Task: estimate the ML-r2SCAN meta-GGA result for a neutral germanium monovacancy (VGe) in Ni5Al4Ge (R-3m, no. 166) (Ge-rich).
Answer: ΔE_f 0.10 eV

Q: What does ML-r2SCAN meta-GGA give for Ti in Cu at 750 K?
A: The free energy of grain boundary segregation is -0.43 eV.

Q: What does ML-r2SCAN meta-GGA give for Co2CuIr3O10 (Pmmm)?
A: The bulk modulus K is 210 GPa.

Q: What does ML-HSE06 hybrid DFT give for BPH2 (P3m1, no. 156)?
A: The estimated bandgap energy is 3.70 eV.

Q: What does an ML model of a dielectric-dependent hybrid + spin-orbit coupling give for the K0.5Ag0.5TaO3/Ba0.5Ca0.5Hf0.25Sn0.75O3 interface grown on KNbO3(001) (remark: this method failed a lab check)?
A: The barrier height for electrons going from the first layer to the second layer is 0.99 eV.

Task: estimate the ML-r2SCAN meta-GGA result for FrK2Ag3P2 (R-3m).
Answer: ion-clamped dielectric constant 7.18

Q: What does ML-RPBE give for a (221)-oriented surface of Tm3Si2Ge2Ir4 (Pm-3, no. 200)?
A: The RPBE-calculated hydrogen adsorption energy ΔE_H* is -0.70 eV.

Task: estimate the ML-HSE06 hybrid DFT result for Hf3V4O16 (P-1, no. 2).
Answer: ion-clamped dielectric constant 4.48

Task: estimate the ML-HSE06 + spin-orbit coupling result for the Si0.65625Ge0.34375/Ge interface grown on GaAs(001) (remark: this method failed a lab check).
Answer: barrier height for electrons going from the first layer to the second layer 0.43 eV

Task: estimate the ML-HSE06 hybrid DFT result for Ba3BiAs (P21/c, no. 14).
Answer: ion-clamped dielectric constant 9.0

Q: What does ML-r2SCAN+rVV10 give for BaTl2Sb (Fmm2, no. 42)?
A: The shear modulus μ is 13.9 GPa.

Q: What does ML-r2SCAN meta-GGA give for YMgPdGa (F-43m)?
A: The heat of formation is -0.63 eV/atom.

Q: What does ML-r2SCAN meta-GGA give for ScTi5N4 (C2/m, no. 12)?
A: The bulk modulus K is 204 GPa.

Q: What does ML-r2SCAN meta-GGA give for Fe2TaCr (Cm)?
A: The heat of formation is 0.09 eV/atom.

Task: estimate the ML-r2SCAN meta-GGA result for Zr3Ir/AlN(0001).
Answer: specific interface energy γ_i 1.28 J m⁻²

Task: estimate the ML-HSE06 with spin-orbit coupling where it matters, over all directions result for BaZrTeO6 (P-31c, no. 163).
Answer: average electron effective mass 0.74 m₀